Estimates, from a fitted model

Columns: ML-estimated total thermal conductivity [W/(m K)]; ML-estimated Debye θ [kelvins]; ML-estimated average volume per atom [Å³]; ML-estimated enthalpy of formation [eV per atom]
O₃Sb₁.₉₂V₀.₀₈ 1.93 262 16.47 -1.50
Cs₄BaCl₆ 0.56 154 37.2 -2.47
Zr₃P₄Pd₃ 5.2 333 15.95 -1.14
CoSbSe 6.3 371 18.25 -0.37
RbNa₃InSbS₅ 0.67 209 26.2 -1.04
Cu₃NbS₃.₉₂Se₀.₀₈ 3.80 289 20.4 -0.71
Mn3Ge2O6 3.98 451 12.19 -1.97
Fe₃Se 3.66 278 13.61 -0.09
Eu₀.₂₄Ca₃.₇₆As₂.₆₅ 1.72 283 27.2 -1.32
Cd₀.₆Mn₀.₄Te 1.47 157 32.0 -0.50
Dy₂Cd₂GeO₇ 2.49 369 13.30 -2.59
Ho0.2Yb1.8Si2O7 4.24 479 12.51 -3.50
Mn2VPb 7.8 263 16.00 -0.01
Ba₄TbAl₃O₁₀ 1.39 382 16.03 -3.40
Yb3Tl5O12 3.00 291 14.13 -1.97
AlS 11.6 323 20.9 -1.22